These calculated values have been blurred a little, so none is exact

Within approximate HSE06, one H atom in an interstitial position next to a single Mg atom replacing Hf in HfZrO4 [Pc] (an ordered alloy) (remark: the host may rearrange around Mg_Hf–H_i(+2); a lower state of Mg_Hf–H_i(+2) may be missing; the host may rearrange around Mg_Hf(+1); a lower state of Mg_Hf(+1) may be missing) is found to have an energy gain upon Mg_Hf(+1) + H_i(+1) → Mg_Hf–H_i(+2) of 0.42 eV.